Estimates from a network trained on simulations for known or invented materials (not simulated directly):

tetragonal Ba4 Ni1 Sr5 (space group I4/mmm) | ML-DFT (r2SCAN) | mean atomic volume 51.4 Å^3/atom
orthorhombic Au2 Co1 Sn2 (space group Pmmn) | ML-DFT (r2SCAN) | mean atomic volume 19.6 Å^3/atom